# Values estimated by a neural network for known or invented materials (not simulated directly)

- Nb2KrF12 (100) surface (P-1, no. 2): ML-r2SCAN+rVV10 ionization energy 10.27 eV
- KSr2MnO5 (011) surface (Immm, no. 71): ML-r²SCAN ionization energy 3.50 eV
- Mg2Zr2TiO8 (010) surface (Cm, no. 8): ML-r²SCAN ionization energy 6.54 eV
- TlCr2NbTe2O10 (100) surface (P-1, no. 2): ML-r²SCAN ionization energy 5.09 eV
- PBrCl4 (100) surface (P4/nmm, no. 129): ML-r2SCAN+rVV10 ionization energy 6.95 eV
- Ag2FeSiS4 (011) surface (Pmn21, no. 31): ML-r²SCAN ionization energy 5.30 eV
- Bi2MnTe4 (manganese bismuth telluride) (R-3m, no. 166), (0001)-oriented surface: ML-r2SCAN+rVV10 ionization energy 5.18 eV
- BaCaY2HgO6 (10-1) surface (P21/m, no. 11): ML-r²SCAN ionization energy 4.69 eV